Approximate values from a learned model (not calculations).

Formula & Symmetry & Case & Theory & Result \\
\hline
MgZnAl2GeTe3 & P21, monoclinic & carriers: holes & ML-HSE06 with spin-orbit coupling where it matters, averaged at 300 K, over all directions & avg. m_h* at the HSE06 level 0.53 mₑ \\
Ba2SrNdTiVO9 & Fm-3m, cubic & - & ML-r2SCAN & m_h 2.05 mₑ \\
SrUSe4O16 & P2/c, monoclinic & - & ML-r2SCAN & m_h 15.3 mₑ \\
Ru(SO4)2 & R3 & - & ML-r²SCAN+U & m_h 14.2 mₑ \\
thallium chromium silver sulfide TlCrAgS4 & P-1, triclinic & - & ML-r2SCAN & m_h 1.37 mₑ \\
Se9H14O5 & P21, monoclinic & - & ML-r²SCAN+rVV10 & m_h 3.07 mₑ \\
rubidium iron oxide RbFe7O11 & F-43m, cubic & - & ML-r²SCAN+U & m_h 2.17 mₑ \\
potassium dysprosium indium selenide K2Dy4In4Se9 & C2/m, monoclinic & - & ML-r2SCAN & m_h 0.41 mₑ \\
Ir24H35I2TaO5 & P1, triclinic & - & ML-r²SCAN+rVV10 & m_h 4.7 mₑ \\
Y3Lu5O12 & Ia-3d & - & ML-r2SCAN & m_h 3.01 mₑ \\
C26H18Br4CuN4Se2 & P-1, triclinic & - & ML-r²SCAN+rVV10 & m_h 10.1 mₑ \\
CrH2As3O10·2H2O & P2/c, monoclinic & - & ML-r²SCAN+U+rVV10 & m_h 13.8 mₑ \\
Sc2Al2Ni2TeS10 & P212121, orthorhombic & - & ML-r²SCAN+rVV10 & m_h 3.6 mₑ \\
nickel iridium molybdenum oxide NiIr2Mo2O12 & P1, triclinic & - & ML-r²SCAN+U & m_h 5.0 mₑ \\
La4Ti5Te3O24 & P1, triclinic & - & ML-r2SCAN & m_h 8.6 mₑ \\
Sc3Te3O9(TeO3) & P21/c, monoclinic & - & ML-r²SCAN+U & m_h 7.1 mₑ \\
RbMg4(AsO4)3 & I-42d, tetragonal & - & ML-r2SCAN & m_h 11.6 mₑ \\
Cd2PCl2 & C2/m, monoclinic & - & ML-r²SCAN+rVV10 & m_h 0.86 mₑ \\
strontium nickel phosphide Sr3NiP2 & Pnma, orthorhombic & - & ML-r²SCAN+rVV10 & m_h 0.92 mₑ \\
calcium zinc sulfide Ca15ZnS16 & Im-3m, cubic & - & ML-r²SCAN, averaged at 300 K, over all directions & average hole effective mass 1.06 mₑ \\
MgTiO3 & P-1 & - & ML-r2SCAN & m_h 3.8 mₑ \\
Li2Tb(HPO4)(PO4) & P21, monoclinic & - & ML-r²SCAN+U & m_h 9.5 mₑ \\
rubidium scandium uranium telluride Rb2ScUTe4 & P2/m, monoclinic & - & ML-HSE06 & m_h 1.94 mₑ \\
potassium magnesium tin chloride K2MgSnCl6 & R3, rhombohedral & - & ML-r²SCAN+rVV10 & m_h 2.45 mₑ \\
Sr6Ca9Ti10O35 & P1 & - & ML-r2SCAN & m_h 3.07 mₑ \\
Gd2VO4(AsO4) & I-4m2 & - & ML-r2SCAN & m_h 4.9 mₑ \\
magnesium indium selenide MgIn2Se4 & P-1, triclinic & - & ML-r2SCAN & m_h 1.25 mₑ \\
yttrium scandium selenide YScSe3 & F23, cubic & - & ML-r²SCAN+rVV10 & m_h 0.59 mₑ \\
MgGa2SiO6 & R3, rhombohedral & - & ML-r2SCAN & m_h 3.7 mₑ \\
Ta9O21(AsO4) & C2, monoclinic & - & ML-r2SCAN & m_h 5.6 mₑ \\
FrAl5Sb2Te8S3 & P1, triclinic & - & ML-HSE06 with spin-orbit coupling where it matters, averaged at 300 K, over all directions & avg. m_h* at the HSE06 level 1.38 mₑ \\
AcMoO4Br & C2/m, monoclinic & - & ML-r2SCAN & m_h 1.31 mₑ \\